Machine-learning estimates, not calculations

* Pnma PtGe(001) on C2/m Sr2Ru3O10(10-1): estimated r2SCAN+rVV10 work of interfacial separation 2.07 J/m2
* Pt2Te3(0001)/LaPb3(100) interface: estimated r2SCAN+rVV10 work of interfacial separation 1.12 J/m2